At the ML-HSE level, MnCa5(CO4)6 (space group P1) shows an estimated band gap of 1.84 eV. According to ML-HSE, Sr5TeSe4 (space group No. 156) has an estimated band gap of 2.26 eV.